Estimated by a model fitted to DFT

{"compound": "Ti(0001) [P6_3/mmc]/SiC(111)B [F-43m]", "method": "ML-r2SCAN+rVV10", "remark": "this method failed a lab check: work of separation", "work of separation [J/m²]": 6.37}
{"compound": "Co2MnSi(110) [Fm-3m]/LaRh2(110) [Fd-3m]", "method": "ML-r2SCAN+rVV10", "work of separation [J/m²]": 3.49}
{"compound": "FePd(101) [P4/mmm]/Nb3Pt(111) [Pm-3n]", "method": "ML-r2SCAN+rVV10", "work of separation [J/m²]": 3.7}
{"compound": "In(101)/ZrSiO4(100)", "method": "ML-r2SCAN+rVV10", "remark": "this method failed a lab check: a work of adhesion's change between two substrates", "work of separation [J/m²]": 0.59}